# Values estimated by a neural network

With ML-r2SCAN+rVV10, we obtain for cubic LuNiSb (110) covered by tetragonal TiAl₃ (001) (remark: this method failed a lab check) a work of interfacial separation of 2.57 J m⁻².
With ML-r²SCAN, we obtain for hexagonal Ca₄GaIr (P6̄) an unscreened plasma frequency of 2.20 eV.
With ML-r2SCAN with HSE06 band edges, we obtain for Ca vacancy in Ca2NdTaO6 (P21/c) (in the growth that favours it most) (remark: further charges may be stable) a ΔH_f (E_F = E_VBM + E_g/2) of 0.41 eV.
With ML-HSE06, we obtain for trigonal Al₂F₉Fe (P3̄m1) a clamped-ion dielectric permittivity ε(∞) of 2.06.